Estimates from a network trained on simulations for real and hypothetical materials (not calculations):

| Compound | Symmetry | Case | Theory | Remark | Result |
|---|---|---|---|---|---|
| Rb15Na5Se3S9F4 | P4/ncc | - | ML-r²SCAN | - | effective mass (holes) 5.5 m_0 |
| LaTe3 (lanthanum tritelluride) | Pm-3m | - | ML-r²SCAN | - | ρ(300 K) 34.2 μΩ-cm |
| Sr4B6O12Te | I-43m | - | ML-HSE | - | estimated band gap 5.29 eV |
| C13H14P4OS | P2_1 | - | ML-r2SCAN+rVV10 | - | effective mass (holes) 8.1 m_0 |
| tetragonal Bi2O2Se (101) on a cubic C (100) substrate, coincidence cell 3 | - | - | ML-r2SCAN+rVV10 with HSE06 band edges | - | barrier height for holes going from Bi2O2Se to C 0.36 eV |
| Mg8In3Sn2 | Cmmm | (041) surface | ML-r²SCAN | - | ΔE_H* (r2SCAN) -0.17 eV |
| amorphous SiO2/HfO2 interface modified by an oxide layer of 50 at.% Be and 50 at.% Ce on a cation basis | - | - | ML-r²SCAN | a learned potential made the glass; this method failed a lab check; the HfO2 is largely crystalline | ΔV_T -0.318 V |
| Zn2Mg2RbAs3 | Pmmm | - | ML-r2SCAN+rVV10 | - | effective mass (holes) 0.65 m_0 |
| tetragonal Ag2BaGeS4 (001) covered by cubic TaN (100) | - | - | ML-r2SCAN+rVV10 with HSE06 band edges | this method failed a lab check | electron Schottky barrier 0.26 eV |
| trigonal Mg3Sb2 (10-11) covered by tetragonal WSi2 (001) | - | - | ML-r2SCAN+rVV10 with HSE06 band edges | this method failed a lab check | electron Schottky barrier 0.16 eV |
| Si | Im-3m | dilute Al solute | ML-r²SCAN | - | solution energy relative to the elemental solute 0.59 eV |
| IrSrBa | P2_1/m | - | ML-r²SCAN | - | modulus of rigidity 7.9 GPa |
| ordered In0.125Sc0.875N (120) surface | Pbca | - | ML-r2SCAN+rVV10 | - | surface energy γ 1.59 J/m2 |
| ReGa (11-28) surface | P6_3/mmc | - | ML-GGA-PBEsol | - | surface energy γ 1.72 J/m2 |
| melt-quenched amorphous Ga0.56Mg0.24Sc0.2O1.38 | - | - | an ML model of a learned potential | - | density ρ 3.95 g/cm³ |
| monolayer SnS on AuAl2(111) | - | - | ML-r2SCAN+rVV10 | - | unrelaxed work of adhesion 1.16 J/m2 |
| Ba6Sr3CaEu2Te12 | Cmcm | - | ML-r²SCAN | - | ε_∞ 5.59 |
| P4/mbm KAlF4(102) on Pnna SnWO4(100) | - | - | ML-r2SCAN+rVV10 with HSE06 band edges | - | barrier height for holes going from KAlF4 to SnWO4 -4.59 eV |
| RhPt12Ni9Fe2 | I4/mmm | - | ML-r²SCAN | - | estimated band gap 0.00 eV |
| 6H-SiC (000-1) contacted by TiAl | - | - | ML-r2SCAN with HSE06 band edges | this method failed a lab check | electron Schottky barrier 0.63 eV |
| Rb9AlTl3InCl22 | Cc | - | ML-r2SCAN+rVV10 | - | conduction-band effective mass 2.12 m_0 |
| La2I5 in bilayer form | - | - | ML-r2SCAN+rVV10 | this method failed a lab check | ideal work of separation 0.222 J/m2 |
| ordered Hg0.5Zn0.5S | P-4m2 | - | ML-r²SCAN | - | clamped-ion permittivity ε_∞ computed with the r2SCAN functional 7.11 |
| ordered Sn0.8Ge0.2Te | R-3m | - | ML-HSE | - | estimated band gap 0.17 eV |
| InAlP2 (001) contacted by HfRh | - | - | ML-r2SCAN with HSE06 band edges | this method failed a lab check | electron Schottky barrier 0.96 eV |
| GaNi3Mn (110) surface | C2/c | - | ML-r²SCAN | - | vacuum work function 4.38 eV |
| ordered BeTe0.5S0.5 | I-42d | - | ML-HSE06+D3 | - | estimated band gap 3.01 eV |
| Re2PdO8 (100) surface | P4_332 | - | ML-r²SCAN | - | surface energy γ 0.29 J/m2 |
| Cu3Au(111) on SrO(110) (rock salt structure) | - | - | ML-r2SCAN+rVV10 | this method failed a lab check | work of separation W_sep 1.30 J/m2 |
| cubic ThO2 (110) on cubic Si (110), coincidence cell 2 | - | - | ML-r2SCAN+rVV10 | this method failed a lab check | work of separation W_sep 1.68 J/m2 |
| NbAs2 in bilayer form | - | - | ML-r2SCAN+rVV10 | this method failed a lab check | ideal work of separation 0.435 J/m2 |
| CdAuPd4 | C2/m | - | ML-GGA-PBEsol | - | estimated band gap 0.00 eV |